Estimates for ideal, clean interfaces

- film of Cu2SnTe3 (010) [Imm2] on Co2B (211) [I4/mcm]: estimated r2SCAN+rVV10 work of interfacial separation 1.81 J/m^2
- film of YSi2 (11-20) [P6/mmm] on Al2O3 (0001) [R-3c]: estimated r2SCAN+rVV10 (remark: this method failed a lab check: work of separation) work of interfacial separation 1.33 J/m^2
- film of WC (10-11) [P-6m2] on Pd3Sn (110) [Pm-3m]: estimated r2SCAN+rVV10 work of interfacial separation 3.85 J/m^2
- film of NiSb (10-10) [P6_3/mmc] on KBiS2 (11-20) [R-3m]: estimated r2SCAN+rVV10 (remark: this method failed a lab check: work of separation) work of interfacial separation 0.44 J/m^2